Estimated by a model fitted to DFT

Calculations on Sn(i) migration in Cu2O [Pn-3m, No. 224] (cuprite, net charge +4) with ML-estimated HSE06 yield a migration barrier of 1.14 eV. With ML-predicted HSE06, we obtain for the P(Al)–Si(O) complex in θ-Al2O3 [C2/m, No. 12] a complex binding energy (isolated defects minus complex) for P(Al)^0 + Si(O)^0 ⇌ (P(Al)-Si(O))^0 of 3.97 eV. Calculations on Pt(i) migration in YOF [R-3m, No. 166] (rhombohedral, doubly positive) with ML-r²SCAN yield a migration barrier of 2.09 eV. Calculations on interstitial H next to interstitial Li in wurtzite BeO [P63mc] with ML-predicted HSE06 yield a complex binding energy (isolated defects minus complex) for H(i)^1+ + Li(i)^1+ ⇌ (H(i)-Li(i))^2+ of -0.64 eV.